Surrogate-model predictions for real and hypothetical materials

ML-r2SCAN predicts that Ag5In2Sn [I4/mmm] has a longitudinal sound speed of 3.3 km/s.

ML-r2SCAN+U gives monoclinic Ca2 Mn1 O6 Ta1 [C2/c, monoclinic] a longitudinal sound speed of 6.7 km/s.

ML-r2SCAN gives orthorhombic Sc1 Sr2 V3 [Cmmm, orthorhombic] a longitudinal sound speed of 3.7 km/s.

ML-r2SCAN predicts that tetragonal Co1 Ga1 La2 Mg2 Pd2 [P4/nmm, tetragonal] has a longitudinal sound speed of 3.9 km/s.

ML-r2SCAN+rVV10 predicts that trigonal Ag1 Cs1 La2 Se4 [P-3m1, trigonal] has a longitudinal sound speed of 3.4 km/s.

ML-r2SCAN gives tetragonal Pt12 Si3 Ta1 [P4/mmm, tetragonal] a longitudinal sound speed of 4.4 km/s.

ML-r2SCAN predicts that monoclinic Te3 Ti8 [C2/m, monoclinic] has a longitudinal sound speed of 5.5 km/s.

ML-r2SCAN+rVV10 predicts that monoclinic Cd1 Cl1 I1 O2 Pb2 [Cm, monoclinic] has a longitudinal sound speed of 2.8 km/s.

ML-r2SCAN gives Cu2CoAlSe4 [I-42m] a longitudinal sound speed of 4.5 km/s.

ML-r2SCAN gives tetragonal N2 Sr1 Ti1 [P4/nmm, tetragonal] a longitudinal sound speed of 6.7 km/s.

ML-r2SCAN gives monoclinic Ag2 Gd3 [C2/m, monoclinic] a longitudinal sound speed of 3.1 km/s.

ML-r2SCAN predicts that tetragonal In1 Po4 Zn2 [I-42m, tetragonal] has a longitudinal sound speed of 2.5 km/s.